Predictions of a model fitted to DFT for real and hypothetical materials (not calculations):

According to ML-HSE, SbBr3(10-11) (No. 148) (from the bulk band edges) has a VBM depth below vacuum of 6.93 eV.

According to ML-r²SCAN, VKO3(100) (No. 57) (from the bulk band edges) has a VBM depth below vacuum of 6.89 eV.

At the ML-r2SCAN+U level, NbLaO4(001) (No. 12) (from the bulk band edges) shows a VBM depth below vacuum of 6.87 eV.

At the ML-HSE level, Al2CaSrSi2N6(110) (No. 1) (from the bulk band edges) shows a VBM depth below vacuum of 4.43 eV.

At the ML-r²SCAN level, Pa2Cs4O7(10-12) (No. 164) (from the bulk band edges) shows a VBM depth below vacuum of 3.36 eV.

At the ML-HSE level, Sn4SrO9(10-10) (No. 150) (from the bulk band edges) shows a VBM depth below vacuum of 8.71 eV.

At the ML-HSE level, Bi2Ag2Al3Se2F15(11-3) (No. 2) (from the bulk band edges) shows a VBM depth below vacuum of 7.14 eV.

According to ML-HSE, Ga2GeTe(103) (No. 122) (from the bulk band edges) has a VBM depth below vacuum of 4.89 eV.

At the ML-r²SCAN level, AmRa2NaO6(100) (No. 225) (from the bulk band edges) shows a VBM depth below vacuum of 3.88 eV.

At the ML-HSE level, FeSrO2(111) (No. 63) (from the bulk band edges) shows a VBM depth below vacuum of 3.72 eV.

At the ML-r2SCAN+U level, Mo2MgO5(100) (No. 63) (from the bulk band edges) shows a VBM depth below vacuum of 4.79 eV.

According to ML-HSE, V2MgO6(111) (No. 38) (from the bulk band edges) has a VBM depth below vacuum of 9.20 eV.